Estimates, from a fitted model

Columns: ML-estimated dielectric constant; ML-estimated polycrystalline bulk modulus [GPa]; ML-estimated ΔH_f [eV/atom]
WCuCa₂O₆: 20 141 -2.5
magnesium selenite: 9 90 -1.9
CdTaPO₂: 38 137 -1.8
RbHoTe₂O₆: 11 35.6 -2.0
TaMnCeO₆: 30 155 -3.0
Ti₂Nd₂GeO₉: 27 150 -3.2
Bi₃Al₃Rb₂TeCl₂₄: 8.0 13.1 -1.4
cubic Ba₂In₀.₂Sc₀.₈NbMo₀.₀₂O₆.₀₆ (Fm3̄m): 43 155 -3.4
SiO₁.₅S₀.₅: 4.6 30.9 -2.6
Nb₄Sr₂Ba₃O₁₅: 57 112 -3.2
SnHSI: 19 18.1 -0.30
AuIn₂La₁₀LiS₂₀: 19 66 -2.0
SnNbFeO₆: 25 199 -2.2
ErSiPO6: 9 151 -3.3
InLa₄H₃P₂O₁₄: 13 102 -2.9
V₂KO₅: 9 38.4 -2.5
Ca0.72Sr0.28MnO3: 36 177 -2.6
VFeW2O8 (P21/c): 22 168 -2.2
trigonal lanthanum gallogermanate (P3): 17 136 -2.8
NdTi₂NaO₆: 100 158 -3.3
tetragonal PbSn₀.₁₅Te₀.₈₅O₃ (P4mm): 31 41.6 -1.3
beryllium selenate: 5.1 33.9 -1.5
Ag2Nb4S11: 23 62 -0.9
Be₀.₉₁Zn₀.₀₉As₂: 12 70 -0.24
Nb₂Ba₅Sb₂O₁₅: 24 109 -2.8
HoInO3 (Pnma): 15 168 -2.9
SrTi0.8Sn0.2O3: 130 164 -3.3
S0.9Se0.1O2: 5.6 12.5 -1.1
CaTi₀.₃₇Sn₀.₆₃O₃: 35 161 -2.9
Fe₂HoO₅: 20 158 -2.4
ZnKSbO₄: 7.8 59 -1.8
gallium selenite: 9 29.9 -1.4